Learned estimates of DFT results for materials that may not exist (not simulated directly).

amorphous Si72H20C8 at 1.875 g/cm³
functional: ML-r²SCAN+rVV10
remark: a learned potential made the glass
modulus of elasticity: 71 GPa

body-centered cubic Li (111) grown on 3C-Ag (110)
functional: ML-r²SCAN+rVV10
remark: this method failed a lab check
work of separation: 1.89 J m⁻²

GeSbSe4 (space group Pm)
functional: ML-r²SCAN+rVV10
predicted bandgap: 0.00 eV

Hf2Ni/O-terminated diamond (001) metal-semiconductor junction
functional: ML-DFT (r2SCAN)
γ_int: -5.82 J m⁻²

hexagonal OZn (space group P6_3mc), substitutional Al impurity at the Zn site (AlZn), in the growth that favours it most
functional: ML-r²SCAN with HSE06 band edges
remark: further charges may be stable
defect formation energy E^f for a mid-gap Fermi level: -1.15 eV

rhombohedral CsO3Sb (space group R-3)
functional: ML-GW (G₀W₀@r²SCAN)
predicted bandgap: 5.36 eV

VNi15Sn4 (space group P4/mmm), (100) surface
functional: ML-DFT (r2SCAN)
work function: 4.44 eV

TaIr3 on AlGaAs2(001)
functional: ML-r²SCAN with HSE06 band edges
remark: this method failed a lab check
n-type Schottky barrier height: 0.86 eV

triclinic As2S3 (space group P-1), (011) face, from the bulk band edges
functional: ML-hybrid DFT (HSE06)
IP: 6.31 eV

trirutile-type MgTa2O6 (100) grown on trigonal GeO2 (10-11)
functional: ML-r²SCAN+rVV10
remark: this method failed a lab check
work of separation: 1.65 J m⁻²

ML BiOBr on a Ti (10-10) electrode
functional: ML-r²SCAN+rVV10
unrelaxed W_sep: 1.81 J m⁻²

ML PdSe2 on an Al (111) electrode
functional: ML-r²SCAN+rVV10
unrelaxed W_sep: 2.28 J m⁻²

trigonal BiF16HgK2Li (space group P-31c)
functional: ML-DFT (r2SCAN)
hole effective mass m_h*: 22.6 m_0

Nb(110) on BiOCl(001) (matlockite structure)
functional: ML-r²SCAN+rVV10
remark: this method failed a lab check
work of separation: 0.88 J m⁻²

SrLa2Al2O7 (space group I4/mmm), Si on Al's site
functional: ML-r²SCAN with HSE06 band edges
remark: further charges may be stable
E(+/0) - E_VBM: 4.29 eV

orthorhombic In3SbSe2 (space group Immm)
functional: ML-DFT (PBEsol)
shear modulus: 27.1 GPa

P-3m1 Sb2Te(0001) on R-3m RbLaSe2(10-14)
functional: ML-r²SCAN+rVV10
remark: this method failed a lab check
work of separation: 0.32 J m⁻²

Si0.03125Ge0.96875/Si0.46875Ge0.53125 on CdS(001)
functional: ML-HSE06 + spin-orbit coupling
remark: this method failed a lab check
valence-band offset (Si0.03125Ge0.96875 minus Si0.46875Ge0.53125): 0.25 eV

BaAg2Te2 (space group Pnma), Ba on Ag's site
functional: ML-hybrid DFT (HSE06)
remark: further charges may be stable
E(0/−) - E_VBM: 1.56 eV

magnesium tellurium titanium oxide glass (Te/(Mg+Te+Ti) = 0.21, Ti/(Mg+Te+Ti) = 0.18)
functional: ML-DFT (r2SCAN)
remark: a learned potential made the glass
predicted E_g including tail states: 3.00 eV

SrMoO4 (112) with a NiAl (110) overlayer
functional: ML-r²SCAN+rVV10 with HSE06 band edges
n-type Schottky barrier height: 0.85 eV

triclinic ordered Ra3Er2Br1.5Cl0.5O5 (space group P-1)
functional: ML-DFT (r2SCAN)
static ε_r: 19.1

trigonal O6RhSrTe (space group P-31c), (0001) face, from the bulk band edges
functional: ML-DFT (r2SCAN)
IP: 3.44 eV

Ti3InSnPd2Pt (space group P42/m), Pt and In on each other's sites, charge: 0
functional: ML-DFT (r2SCAN)
formation energy of a pair of neighbouring anti-site defects: 1.31 eV